Estimated by a model fitted to DFT

1. cubic In2O3, Hf occupying one In site paired with Ca at a site normally held by In at nearest-neighbour distance: ML-estimated HSE06 (remark: shallow levels aren't counted) charge transition level (+1/0) below the conduction band minimum 2.28 eV
2. diamond cubic Si (space group Fd-3m), interstitial N beside interstitial Cu: ML-predicted HSE06 (remark: shallow levels aren't counted) distance of the +2/+1 level below the conduction band 1.13 eV
3. c-BAs, H_i-Na_i pair: ML-HSE06 (remark: shallow levels aren't counted) CBM-referenced depth of ε(+1/0) 1.59 eV
4. crystalline InGaZnO4, with Ga and Zn ordered in rows, Ca at a site normally held by In immediately neighbouring a single Nb atom replacing Zn: surrogate HSE06 (remark: shallow levels aren't counted) CBM-referenced depth of ε(+2/+1) 0.53 eV
5. monoclinic HfO2, first-neighbour pair formed by substitutional C on the O site and substitutional Ni on the Hf site: estimated HSE06 (remark: shallow levels aren't counted) transition level below conduction band (-2/-4) 1.77 eV
6. hafnon, HfSiO4, first-neighbour pair formed by a single N atom replacing O and a single Nb atom replacing Si: surrogate HSE06 (remark: shallow levels aren't counted) +1/0 thermodynamic level below the CBM 5.45 eV
7. tetragonal SrTiO3, Mn_Ti-Cr_i complex: estimated HSE06 (remark: shallow levels aren't counted) +2/+1 level below the conduction band minimum 1.82 eV
8. θ-Al2O3, Cl at an O site beside C on the O site: surrogate HSE06 (remark: shallow levels aren't counted) E_C − ε(0/-1) 2.5 eV
9. α-quartz SiO2 (space group P3221), one Mg atom in place of a host Si atom in the first coordination shell of the O_i defect: ML-estimated HSE06 (remark: shallow levels aren't counted) transition level below conduction band (0/-1) 5.12 eV
10. zinc-blende ZnSe (space group F-43m), Sn in place of one Zn atom paired with interstitial Na: ML-estimated HSE06 (remark: shallow levels aren't counted) charge transition level (+1/0) below the conduction band minimum 0.01 eV
11. zinc-blende ZnS (space group F-43m), Cu_i interstitial beside Y in place of one Zn atom: ML-estimated HSE06 (remark: shallow levels aren't counted) charge transition level (+2/0) below the conduction band minimum 1.04 eV
12. zinc-blende CdTe, Li atom at an interstitial site beside a W_Cd substitution: ML-predicted HSE06 (remark: shallow levels aren't counted) charge transition level (+2/+1) below the conduction band minimum 0.88 eV